Ca3Hf2O7(001) surface (Ccce); ML-r²SCAN; ionization potential: 6.00 eV